Surrogate-model predictions

Crystal; Space group; System; Functional; Result
Ge-I; -; complex formed by a Li interstitial defect and Sb on a lattice site; ML-HSE; binding energy (positive if they attract) (Sb_Ge(+1) + Li_i(+1) + 2 e⁻ → Sb_Ge–Li_i(0)) -0.08 eV
monoclinic Ga2O3; -; complex formed by the O self-interstitial and a Li interstitial defect; ML-estimated HSE; binding energy (positive if they attract) (Li_i(+1) + O_i(0) → Li_i–O_i(+1)) 0.31 eV
2H-WS2; -; complex formed by a Na interstitial defect and Ti replacing W; ML-HSE; binding energy (positive if they attract) (Ti_W(-1) + Na_i(+1) → Ti_W–Na_i(0)) 0.57 eV
alpha-quartz SiO2; #154; complex formed by the Si self-interstitial and Fe replacing Si; ML-predicted HSE; binding energy (positive if they attract) (Fe_Si(-1) + Si_i(-1) → Fe_Si–Si_i(-2)) 0.46 eV